Surrogate-model predictions

monoclinic Ba₂Bi₂O₅(101̄)/orthorhombic BaBr₂(001) junction by ML-estimated r2SCAN+rVV10 → ideal work of separation (W_sep) 0.5 J m-2